Predictions of a model fitted to DFT for known or invented materials

IrO2 (110)/1L SnSe2 contact | ML-r2SCAN+rVV10 with HSE06 band edges (remark: this method failed a lab check) | n-type SBH: 0.5 eV
Ca2N/1L SnS contact | ML-r2SCAN+rVV10 with HSE06 band edges (remark: this method failed a lab check) | n-type SBH: 0.9 eV
PdTe2/1L α-In2Se3 (tetrahedral In down) contact | ML-r2SCAN+rVV10 with HSE06 band edges (remark: this method failed a lab check) | n-type SBH: 0.7 eV
Pt (100)/1L HfSe2 contact | ML-r2SCAN+rVV10 with HSE06 band edges (remark: this method failed a lab check) | n-type SBH: 0.5 eV
monolayer GeS on TiSe2 | ML-r2SCAN+rVV10 with HSE06 band edges (remark: this method failed a lab check) | n-type SBH: 2.1 eV
Al (110)/1L HfS2 contact | ML-r2SCAN+rVV10 with HSE06 band edges (remark: this method failed a lab check) | n-type SBH: 0.3 eV
IrTe2/1L HfSe2 contact | ML-r2SCAN+rVV10 with HSE06 band edges (remark: this method failed a lab check) | n-type SBH: 0.3 eV
Td-MoTe2/1L PdS2 contact | ML-r2SCAN+rVV10 with HSE06 band edges (remark: this method failed a lab check) | n-type SBH: 0.8 eV
Cu (100)/1L MoSe2 contact | ML-r2SCAN+rVV10 with HSE06 band edges (remark: this method failed a lab check) | n-type SBH: 0.7 eV
VS2/1L ZrS2 contact | ML-r2SCAN+rVV10 with HSE06 band edges (remark: this method failed a lab check) | n-type SBH: 0.6 eV
monolayer α-In2Se3 (octahedral In down) on Mg(0001) | ML-r2SCAN+rVV10 with HSE06 band edges (remark: this method failed a lab check) | n-type SBH: -0.3 eV
NiSi2 (111)/1L BiOCl contact | ML-r2SCAN+rVV10 with HSE06 band edges (remark: this method failed a lab check) | n-type SBH: -0.1 eV
Ti2CCl2/1L PtS2 contact | ML-r2SCAN+rVV10 with HSE06 band edges (remark: this method failed a lab check) | n-type SBH: 0.5 eV
HfTe2/1L Sb2Te3 contact | ML-r2SCAN+rVV10 with HSE06 band edges (remark: this method failed a lab check) | n-type SBH: 0.4 eV
Ta2Se/1L WS2 contact | ML-r2SCAN+rVV10 with HSE06 band edges (remark: this method failed a lab check) | n-type SBH: 0.2 eV
Cu (110)/1L BiOBr contact | ML-r2SCAN+rVV10 with HSE06 band edges (remark: this method failed a lab check) | n-type SBH: -0.6 eV
Td-MoTe2/1L ZrS3 contact | ML-r2SCAN+rVV10 with HSE06 band edges (remark: this method failed a lab check) | n-type SBH: 0.2 eV
Ru (10-11)/1L GaS contact | ML-r2SCAN+rVV10 with HSE06 band edges (remark: this method failed a lab check) | n-type SBH: 0.9 eV
graphite/1L InSe contact | ML-r2SCAN+rVV10 with HSE06 band edges (remark: this method failed a lab check) | n-type SBH: 0.4 eV
monolayer MoTe2 on CuZn(110) | ML-r2SCAN+rVV10 with HSE06 band edges (remark: this method failed a lab check) | n-type SBH: 0.5 eV
monolayer BiOI on Ag(100) | ML-r2SCAN+rVV10 with HSE06 band edges (remark: this method failed a lab check) | n-type SBH: -0.6 eV
As (0001)/1L Sb2Te3 contact | ML-r2SCAN+rVV10 with HSE06 band edges (remark: this method failed a lab check) | n-type SBH: -0.1 eV
Au (111)/1L WSe2 contact | ML-r2SCAN+rVV10 with HSE06 band edges (remark: this method failed a lab check) | n-type SBH: 0.9 eV
HfTe2/1L PdS2 contact | ML-r2SCAN+rVV10 with HSE06 band edges (remark: this method failed a lab check) | n-type SBH: 0.9 eV
Au (110)/1L ZrS3 contact | ML-r2SCAN+rVV10 with HSE06 band edges (remark: this method failed a lab check) | n-type SBH: 0.1 eV
monolayer α-In2Se3 (octahedral In down) on Al(100) | ML-r2SCAN+rVV10 with HSE06 band edges (remark: this method failed a lab check) | n-type SBH: 0.0 eV
graphite/1L SnS2 contact | ML-r2SCAN+rVV10 with HSE06 band edges (remark: this method failed a lab check) | n-type SBH: 0.2 eV
Cd (10-10)/1L ZrS2 contact | ML-r2SCAN+rVV10 with HSE06 band edges (remark: this method failed a lab check) | n-type SBH: 0.3 eV
RuO2 (110)/1L ZrS2 contact | ML-r2SCAN+rVV10 with HSE06 band edges (remark: this method failed a lab check) | n-type SBH: 0.6 eV
Sc (0001)/1L GaTe contact | ML-r2SCAN+rVV10 with HSE06 band edges (remark: this method failed a lab check) | n-type SBH: 0.9 eV
Rh (100)/1L ZrSe3 contact | ML-r2SCAN+rVV10 with HSE06 band edges (remark: this method failed a lab check) | n-type SBH: 0.2 eV
Ti3C2Cl2/1L PtS2 contact | ML-r2SCAN+rVV10 with HSE06 band edges (remark: this method failed a lab check) | n-type SBH: 0.4 eV